| Formula | Space group | System | Functional | Remark | Result |
|---|---|---|---|---|---|
| SrO-ended SrTiO3(001)–Ta(110) interface | - | - | ML-r²SCAN+rVV10 | this method failed a lab check | ideal work of separation (W_sep) 1.41 J/m2 |
| zinc cobalt manganese bromide ZnCoMnBr6 | P-31c | - | ML-r²SCAN+U | - | heat of formation -0.96 eV/atom |
| ZnGeAsP | I212121 | As vacancy defect | ML-DD-RSH-CAM | further charges may be stable | charge-state transition level (1+/0) referenced to the VBM 0.37 eV |
| GeTa16Si7O56 | R-3 | - | ML-r2SCAN | - | heat of formation -3.01 eV/atom |
| Nb5SnSb2 | I4/mcm | (100) surface | ML-r²SCAN+rVV10 | - | work function φ 4.17 eV |
| Na2Ge(OH)6 | P-1 | (001) surface, from the bulk band edges | ML-HSE06 | - | valence band maximum below the vacuum level 7.10 eV |
| melt-quenched amorphous Ge44Te38S18 | - | - | ML-r²SCAN+rVV10 | a learned potential made the glass | formation energy -0.02 eV/atom |
| strontium hafnium oxide Sr3HfO5 | P4/mbm | - | ML-r²SCAN+rVV10 | - | CBM effective mass 0.64 m_0 |
| BaCo2(AsO4)2 | R-3 | (0001) surface, from the bulk band edges | ML-HSE06 | - | valence band maximum below the vacuum level 5.23 eV |
| strontium zinc oxide SrZn2O3 | Immm | substitutional F on the O site | ML-r²SCAN with HSE06 band edges | further charges may be stable | charge-state transition level (1+/0) referenced to the VBM 2.98 eV |
| Bi3SbTe6 | P21/m | interstitial Li atom | an ML model of the study of a defect (r²SCAN+rVV10, against HSE06's band edges) | further charges may be stable | defect formation energy E_f (E_F at midgap, most favorable chemical potentials) 0.16 eV |
| Pd-Fe compound PdFe2 | Fm-3m | - | ML-r2SCAN | - | resistivity ρ at 300 K 5.2 μΩ-cm |
| As2Nb(CO3)(PO4) | P21 | - | ML-r²SCAN+U | - | CBM effective mass 4.9 m_0 |
| Rb2SnCl6(111) contacted by Ni3Se2(01-12) | - | - | ML-r²SCAN+rVV10 with HSE06 band edges | this method failed a lab check | Schottky barrier to the conduction band 0.54 eV |
| Nb12Pt7Al | R-3 | - | ML-r2SCAN | - | heat of formation -0.55 eV/atom |
| Ba-Zr-Ag compound Ba2Zr2Ag | P41 | - | ML-r2SCAN | - | heat of formation 0.07 eV/atom |
| ScCu2Ga in contact with InAlAs2(110) | - | - | ML-r²SCAN with HSE06 band edges | this method failed a lab check | Schottky barrier to the conduction band 0.27 eV |
| SrSi4O9 | C2/m | Sr antisite on the Si site | ML-r²SCAN with HSE06 band edges | further charges may be stable | charge-state transition level (1+/0) referenced to the VBM 1.24 eV |
| AgCuCdSiSe4 | Pc | - | ML-HSE06 | - | predicted band-gap energy 1.63 eV |
| Rb3LaMg2ZnS6 | P-1 | - | ML-r²SCAN+rVV10 | - | shear modulus μ 14.9 GPa |
| La2NSeF | C2/m | substitutional Cl on the Se site | ML-r²SCAN with HSE06 band edges | further charges may be stable | charge-state transition level (1+/0) referenced to the VBM 2.69 eV |
| cobalt nickel germanide Co3Ni24Ge5 | Pm-3m | - | ML-r2SCAN | - | heat of formation -0.11 eV/atom |
| Sr16SbP7O24N8 | Cm | - | ML-r2SCAN | - | electronic contribution to the dielectric constant from r2SCAN 3.29 |
| lead indium fluoride PbIn2F4 | I4/mmm | - | ML-r2SCAN | - | average linear thermal expansivity at room temperature 26.1 ppm/°C |
| manganese silver hafnium oxide MnAgHfO6 | P42nm | - | ML-r²SCAN+U | - | CBM effective mass 1.82 m_0 |
| manganese iridium carbide Mn2IrC3 | P63/mmc | (11-20) surface | ML-RPBE | - | H adsorption energy (RPBE) -0.71 eV |
| Zn0.6875Cd0.3125S0.125Se0.875/In0.0625Al0.4375Ga0.5As on GaAs0.3125P0.6875(001) | - | - | ML-HSE06 + SOC | this method failed a lab check | band offset VBM(Zn0.6875Cd0.3125S0.125Se0.875) − VBM(In0.0625Al0.4375Ga0.5As) -0.72 eV |
| amorphous Ta41Al36Sb23 oxide | - | - | ML-r2SCAN | a learned potential made the glass | formation energy -2.74 eV/atom |
| LuHf2ZrN5 | Cmcm | - | ML-r2SCAN | - | shear modulus μ 133 GPa |
| melt-quenched amorphous MgO-doped SiO2 (14 mol% MgO) | - | - | ML-r²SCAN+rVV10 | a learned potential made the glass | ρ 2.33 g/cm3 |
| amorphous Si58Al25Sc11Y6 oxynitride with 6% N | - | - | ML-r2SCAN | a learned potential made the glass | predicted E_g including tail states 3.90 eV |
| Mn-Fe-Rh compound Mn3FeRh2 | Cm | - | ML-r2SCAN | - | bulk modulus B 144 GPa |